monoclinic ZnO$_{2}$ (space group P2$_{1}$/m, no. 11) by ML-r²SCAN+rVV10 => E 157 GPa
cubic FrPaTe$_{3}$ (space group Pm-3m, no. 221) by ML-r²SCAN+rVV10 => E 52 GPa
Cs4U3W3O20 (space group P1) by ML-r2SCAN => E 54 GPa
orthorhombic Zr$_{3}$TlC (space group Cmcm, no. 63) by ML-r2SCAN => E 196 GPa
orthorhombic CaIrAu$_{2}$ (space group Cmcm, no. 63) by ML-r2SCAN => E 96 GPa
hexagonal CsCo$_{6}$Ge$_{8}$ (space group P6/mmm, no. 191) by ML-r2SCAN => E 96 GPa
monoclinic LiZnInSe$_{3}$ (space group Cm, no. 8) by ML-r²SCAN+rVV10 => E 51 GPa
CaGa4Te7 (space group Pc) by ML-r²SCAN+rVV10 => E 28.3 GPa
La3ScAlN5 (space group Aea2) by ML-r2SCAN => E 171 GPa
tetragonal LaCuGa$_{2}$Al (space group I-4m2, no. 119) by ML-r2SCAN => E 142 GPa
TiSeCl (space group Pmmn) by ML-r²SCAN+D4 => E 53 GPa
monoclinic Cu$_{3}$HfTa$_{3}$O$_{11}$ (space group C2/c, no. 15) by ML-r2SCAN => E 145 GPa
orthorhombic AlSb$_{3}$O$_{6}$ (space group Cmc2$_{1}$, no. 36) by ML-r2SCAN => E 48.7 GPa
monoclinic Tl$_{2}$PdIn$_{4}$Se$_{8}$ (space group C2/c, no. 15) by ML-r²SCAN+rVV10 => E 39.0 GPa
Mg2PaO7 (space group Pa-3) by ML-r2SCAN => E 110 GPa
orthorhombic Sc$_{2}$Al$_{14}$As$_{2}$P$_{25}$ (space group Pmm2, no. 25) by ML-r2SCAN => E 111 GPa
triclinic Rb$_{2}$Na$_{6}$HfTh$_{3}$Te$_{12}$ (space group P-1, no. 2) by ML-r2SCAN => E 30.2 GPa
tetragonal AcRuGa (space group P4/nmm, no. 129) by ML-r2SCAN => E 60 GPa
trigonal Ba$_{3}$Mn$_{4}$Hg$_{2}$As$_{4}$ (space group P-3m1, no. 164) by ML-r2SCAN => E 54 GPa
orthorhombic Ni$_{2}$Pt$_{6}$B (space group Pmmm, no. 47) by ML-r2SCAN => E 156 GPa
Ga4NSb3 (space group P-43m) by ML-PBEsol => E 80 GPa
Ti3Mo2Ir (space group Cmmm) by ML-r2SCAN => E 173 GPa
cubic In$_{3}$SbS$_{3}$ (space group I4$_{1}$32, no. 214) by ML-r²SCAN+rVV10 => E 51 GPa
monoclinic La$_{3}$ScN$_{4}$ (space group P2/c, no. 13) by ML-r2SCAN => E 173 GPa
monoclinic ScZnAl (space group C2/m, no. 12) by ML-r2SCAN => E 151 GPa
triclinic SrMn$_{2}$(P$_{2}$O$_{7}$)$_{2}$ (space group P-1, no. 2) by ML-r²SCAN+U => E 101 GPa
orthorhombic Mg$_{3}$NiLa$_{2}$ (space group Pnma, no. 62) by ML-r2SCAN => E 46.0 GPa
ThCr2Si2-type ScCo$_{2}$Si$_{2}$ by ML-r2SCAN => E 267 GPa
hexagonal Pt$_{6}$MgBi$_{5}$ (space group P-62m, no. 189) by ML-r2SCAN => E 67 GPa
monoclinic WP$_{4}$O$_{12}$ (space group C2/m, no. 12) by ML-r²SCAN+U => E 64 GPa
tetragonal Ra$_{2}$PuS$_{6}$ (space group P4$_{2}$/nmc, no. 137) by ML-r²SCAN+rVV10 => E 53 GPa
BaAuO2 (space group P63/mmc) by ML-r²SCAN+rVV10 => E 35.4 GPa